Estimates, from a fitted model

Each compound, then its ML-estimated polycrystalline shear modulus [GPa]
Lu2SrFe2O7 75
NaNi2F5 35.7
Mg3Sb1.98Se0.02 15.5
Ni3RbP3H2O12 43.3
InFeF6 27.6
GdFe11Ti 73
Zr2OsNiSb2 73
Ni6Sn5 56